Estimates, from a fitted model

For each compound: ML-estimated average atomic volume [Å³]; ML-estimated enthalpy of formation from the elements [eV/atom]; ML-estimated bulk modulus [GPa]
C5Pb5CuBrN2 (P-1) 20.8 0.20 35.6
CsTbBP2HO9 (P-1) 13.35 -2.78 55
NdAl2Ga2 19.68 -0.53 77
GdPH5TbO7 10.37 -2.34 81
Ba2Nd0.87Cu0.13MoO6 15.20 -2.94 116
Nd2P3H3O9 12.54 -2.55 60
Ba3Ge2HfO9 15.58 -3.02 107
Be0.07Zn0.93O 11.71 -1.88 145
EuInNiH4 11.98 -0.36 48.3
Sr3ZnNb2O9 12.86 -3.04 146
Zn3WO6 11.23 -1.95 149
RbGa2C3 19.37 0.13 44.3
RbPt0.2Sn0.8F3 19.65 -2.60 23.8
YPtSi 18.38 -1.22 142
H3C3N3Br2O2 13.83 -0.16 10.8
CaNiSn 21.3 -0.51 68